These calculated values have been blurred a little, so none is exact

When Si$_{\mathrm{Y}}$–V$_{\mathrm{Y}}$ in cubic yttrium(III) oxide is calculated with approximate HSE06 (remark: the host may rearrange around Si_Y–v_Y(-4); Si_Y–v_Y(-4) may not be converged), the binding energy (positive if they attract) (Si_Y(-1) + v_Y(-3) → Si_Y–v_Y(-4)) is 0.09 eV. When interstitial O next to interstitial O in bixbyite In2O3 (Ia-3) is calculated with approximate HSE06, the binding energy (positive if they attract) (O_i(+1) + O_i(+1) → O_i–O_i(+2)) is -0.38 eV. We ran approximate HSE06 on Li on Zn's site next to Li on Zn's site in wurtzite ZnO (P63mc) (remark: Li_Zn probably holds its hole too weakly here) and found that its binding energy (positive if they attract) (Li_Zn(-1) + Li_Zn(-1) → Li_Zn–Li_Zn(-2)) is -0.78 eV. When diffusion of interstitial argon in zinc-blende ZnTe (neutral) is calculated with approximate r2SCAN, the migration barrier (in all three dimensions) is 0.78 eV.